{"formula": "I4/mmm Ba2PbO4(001) on Pm-3m BaSnO3(110)", "xc": "ML-r²SCAN+rVV10 with HSE06 band edges", "VBM of Ba2PbO4 relative to BaSnO3 [eV]": 1.46}
{"formula": "rock-salt LiH(100)/rhombohedral InGaZnO4(11-20)", "xc": "ML-r²SCAN+rVV10 with HSE06 band edges", "VBM of LiH relative to InGaZnO4 [eV]": 1.08}
{"formula": "Pm-3m KTaO3(110) on Fddd Sc2Se3(001)", "xc": "ML-r²SCAN+rVV10 with HSE06 band edges", "VBM of KTaO3 relative to Sc2Se3 [eV]": -2.70}
{"formula": "wurtz-stannite Cu2MgSiS4(010)/rhombohedral Y6WO12(11-20)", "xc": "ML-r²SCAN+rVV10 with HSE06 band edges", "VBM of Cu2MgSiS4 relative to Y6WO12 [eV]": 0.67}
{"formula": "trigonal La2O2S(0001)/cubic InP(100)", "xc": "ML-r²SCAN+rVV10 with HSE06 band edges", "VBM of La2O2S relative to InP [eV]": -1.52}
{"formula": "cubic InAs(110)/cubic GaAs(110), coincidence cell 4", "xc": "ML-r²SCAN+rVV10 with HSE06 band edges", "VBM of InAs relative to GaAs [eV]": -0.12}
{"formula": "monoclinic HfO2(11-1)/tetragonal Sr4As2O(001)", "xc": "ML-r²SCAN+rVV10 with HSE06 band edges", "VBM of HfO2 relative to Sr4As2O [eV]": -3.50}
{"formula": "cubic CsH(100)/cubic CaSe(100)", "xc": "ML-r²SCAN+rVV10 with HSE06 band edges", "VBM of CsH relative to CaSe [eV]": -0.76}
{"formula": "F-43m BP(110) on I-42d CaGeN2(001)", "xc": "ML-r²SCAN+rVV10 with HSE06 band edges", "VBM of BP relative to CaGeN2 [eV]": 1.18}
{"formula": "tetragonal Th2N2Te(101)/cubic ZrO2(110)", "xc": "ML-r²SCAN+rVV10 with HSE06 band edges", "VBM of Th2N2Te relative to ZrO2 [eV]": 2.80}
{"formula": "cubic HfO2(111)/rhombohedral KLuS2(0001)", "xc": "ML-r²SCAN+rVV10 with HSE06 band edges", "VBM of HfO2 relative to KLuS2 [eV]": -4.89}
{"formula": "cubic Si(110)/tetragonal Na2HgO2(110), coincidence cell 2", "xc": "ML-r²SCAN+rVV10 with HSE06 band edges", "VBM of Si relative to Na2HgO2 [eV]": 2.15}
{"formula": "rhombohedral NiBr2(0001)/orthorhombic As2O5(101), coincidence cell 2", "xc": "ML-r²SCAN+rVV10 with HSE06 band edges", "VBM of NiBr2 relative to As2O5 [eV]": 1.35}
{"formula": "I4/mmm SnF4(001) on Fm-3m SnTe(111)", "xc": "ML-r²SCAN+rVV10 with HSE06 band edges", "VBM of SnF4 relative to SnTe [eV]": -5.70}
{"formula": "orthorhombic Ag3PSe4(010)/rhombohedral RbYS2(0001)", "xc": "ML-r²SCAN+rVV10 with HSE06 band edges", "VBM of Ag3PSe4 relative to RbYS2 [eV]": -1.14}
{"formula": "rock-salt LiH(100)/fluorite CaF2(110)", "xc": "ML-r²SCAN+rVV10 with HSE06 band edges", "VBM of LiH relative to CaF2 [eV]": 4.86}
{"formula": "cubic K2PdCl6(111)/cubic GaSb(110)", "xc": "ML-r²SCAN+rVV10 with HSE06 band edges", "VBM of K2PdCl6 relative to GaSb [eV]": -1.86}
{"formula": "cubic CsBr(110)/cubic CaO(100), coincidence cell 2", "xc": "ML-r²SCAN+rVV10 with HSE06 band edges", "VBM of CsBr relative to CaO [eV]": -1.15}
{"formula": "cubic C(100)/monoclinic Al2O3(100)", "xc": "ML-r²SCAN+rVV10 with HSE06 band edges", "VBM of C relative to Al2O3 [eV]": 2.35}
{"formula": "tetragonal CuGaS2(101)/tetragonal InGaP2(100) [zincblende (110)]", "xc": "ML-r²SCAN+rVV10 with HSE06 band edges", "VBM of CuGaS2 relative to InGaP2 [eV]": -0.19}
{"formula": "X1-La2SiO5(100)/tetragonal RbAlF4(001)", "xc": "ML-r²SCAN+rVV10 with HSE06 band edges", "VBM of La2SiO5 relative to RbAlF4 [eV]": 2.51}
{"formula": "orthorhombic SrZrO3(001)/Sr2SnO4(010) [Pbam]", "xc": "ML-r²SCAN+rVV10 with HSE06 band edges", "VBM of SrZrO3 relative to Sr2SnO4 [eV]": -0.21}
{"formula": "rhombohedral NiTiO3(0001)/cubic ZnSe(110)", "xc": "ML-r²SCAN+rVV10 with HSE06 band edges", "VBM of NiTiO3 relative to ZnSe [eV]": -1.31}
{"formula": "monoclinic ScAl3N4(010) [wurtzite (11-20)]/monoclinic Lu2WO6(101), coincidence cell 3", "xc": "ML-r²SCAN+rVV10 with HSE06 band edges", "VBM of ScAl3N4 relative to Lu2WO6 [eV]": 1.62}
{"formula": "trigonal SiO2(01-11)/cubic SrMnO3(110), coincidence cell 2", "xc": "ML-r²SCAN+rVV10 with HSE06 band edges", "VBM of SiO2 relative to SrMnO3 [eV]": -1.34}
{"formula": "Pbam Bi2Al4O9(100) on Pm-3m BaSnO3(100), fit 2", "xc": "ML-r²SCAN+rVV10 with HSE06 band edges", "VBM of Bi2Al4O9 relative to BaSnO3 [eV]": 0.22}
{"formula": "cubic AlP(100)/hexagonal Si3N4(10-10)", "xc": "ML-r²SCAN+rVV10 with HSE06 band edges", "VBM of AlP relative to Si3N4 [eV]": 0.93}
{"formula": "Pm-3m BaSnO3(110) on Pnma GeS(100)", "xc": "ML-r²SCAN+rVV10 with HSE06 band edges", "VBM of BaSnO3 relative to GeS [eV]": -2.69}
{"formula": "F-43m GaAs(110) on C2/c GdNbO4(22-1)", "xc": "ML-r²SCAN+rVV10 with HSE06 band edges", "remark": "4f levels left out", "VBM of GaAs relative to GdNbO4 [eV]": 3.53}
{"formula": "Pnma K2SO4(001) on P-3m1 CaMg2Sb2(10-11)", "xc": "ML-r²SCAN+rVV10 with HSE06 band edges", "VBM of K2SO4 relative to CaMg2Sb2 [eV]": -4.92}
{"formula": "F-43m ZnTe(110) on Fm-3m BaS(110)", "xc": "ML-r²SCAN+rVV10 with HSE06 band edges", "VBM of ZnTe relative to BaS [eV]": 1.42}
{"formula": "hexagonal InN(10-10)/cubic CsBr(110)", "xc": "ML-r²SCAN+rVV10 with HSE06 band edges", "VBM of InN relative to CsBr [eV]": 1.74}